Surrogate-model predictions

surrogate HSE06 run on wurtzite AlN (P63mc), As_Al substitution paired with a vacant Al site (remark: shallow levels aren't counted) finished: transition level above valence band (0/-1) = 2.02 eV
estimated HSE06 run on diamond, interstitial O in the first coordination shell of Sn on the C sublattice finished: pair binding energy (Sn_C(0) + O_i(-2) → Sn_C–O_i(-2)) = 1.41 eV
estimated HSE06 run on monoclinic HfO2 (P21/c), La at a site normally held by Hf paired with one Na atom in place of a host Hf atom at nearest-neighbour distance finished: fixed-charge binding energy (q = -2) = 0.59 eV
estimated r2SCAN run on 4H-SiC, interstitially diffusing Ru, q = +1 finished: long-range migration barrier = 2.29 eV
surrogate HSE06 run on rutile TiO2, interstitial Cl next to interstitial H finished: complex binding energy, Cl_i(+1) + H_i(+1) → Cl_i–H_i(+2) = 0.19 eV
ML-estimated r2SCAN run on tetragonal SrTiO3, W atom at an interstitial site [+2] finished: long-range migration barrier = 1.85 eV
estimated HSE06 run on β-Ga2O3 (C2/m), one Mn atom in place of a host Ga atom in the first coordination shell of Ag occupying one Ga site finished: neutral complex dissociation energy = 1 eV
ML-predicted HSE06 run on α-Al2O3, substitutional Te on the O site adjacent to a single F atom replacing O (remark: shallow levels aren't counted) finished: transition level for +2/+1 relative to the VBM = 1.68 eV
ML-predicted HSE06 run on diamond cubic Si (Fd-3m), Bi in place of one Si atom paired with a Cu atom at an interstitial site finished: binding energy (positive if they attract) (Bi_Si(+1) + Cu_i(0) → Bi_Si–Cu_i(+1)) = 0.02 eV
ML-r2SCAN run on LiTaO3 (R3c), Ga migration by the interstitial mechanism, rhombohedral, charge +3 finished: activation energy for migration = 1.41 eV
estimated r2SCAN run on GaN (P63mc), interstitially diffusing Re in charge state +2, wurtzite finished: migration barrier = 1.35 eV
surrogate HSE06 run on zinc-blende GaAs, Li_Ga-Ni_Ga pair finished: binding energy (positive if they attract) (Li_Ga(0) + Ni_Ga(0) → Li_Ga–Ni_Ga(0)) = 0.33 eV
estimated hybrid DFT (HSE06) run on BN (F-43m), complex of Si replacing B and the vanadium interstitial finished: binding energy (positive if they attract) (Si_B(+1) + vanadium_i(0) → Si_B–vanadium_i(+1)) = 0.98 eV
surrogate r2SCAN run on BAs, interstitially diffusing La in charge state +3, zinc-blende finished: migration energy = 2.3 eV
ML-predicted HSE06 run on rhombohedral LaAlO3, V_Al vacancy beside As substituting for O (remark: shallow levels aren't counted) finished: thermodynamic charge transition level (+6/+4) from the valence band = 0.63 eV
estimated HSE06 run on InP (F-43m), migration of interstitial He, zinc-blende, charge 0 finished: long-range migration barrier = 0.83 eV
estimated r2SCAN run on La2O3 (P-3m1), Ag migration by the interstitial mechanism, hexagonal, charge +2 finished: migration barrier = 1.41 eV
ML-predicted HSE06 run on cubic In2O3, Si_In substitution beside Mo substituting for In (remark: shallow levels aren't counted) finished: thermodynamic +4/+3 level above the valence band = 1.52 eV
ML-predicted HSE06 run on germanium, extra, interstitial Be atom beside Te in place of one Ge atom finished: defect-pair binding energy for Te_Ge(+2) + Be_i(0) → Te_Ge–Be_i(+2) = 0.56 eV
estimated HSE06 run on ceria (CeO2) (Fm-3m), Ti replacing a Ce atom paired with an extra, interstitial Co atom (remark: shallow levels aren't counted) finished: transition level below conduction band (+4/+3) = 3.01 eV
ML-DFT-r2SCAN run on ordered crystalline ZnGaInO4 (#10), vanadium diffusing interstitially, +5 charge state finished: migration barrier = 1.61 eV
surrogate HSE06 run on zircon, ZrSiO4, interstitial H atom adjacent to a single Mg atom replacing Si finished: pair binding energy for a Fermi level at mid-gap = 1.41 eV
ML-predicted HSE06 run on zinc-blende SiGe, S on Ge's site next to Sb on Si's site, an ordered alloy (remark: shallow levels aren't counted) finished: transition level above valence band (+1/0) = 1.04 eV
ML-HSE06 run on In0.5Ga0.5As, with In and Ga in alternate (001) planes (the real alloy is mostly random), complex of substitutional strontium on the indium sublattice and a vacant gallium site finished: binding energy (positive if they attract) (between neutral defects) = 0.55 eV